Surrogate-model predictions

formula; theory; work of separation [J/m²]
NbP(001)/WSi₂(101); surrogate r2SCAN+rVV10; 4.2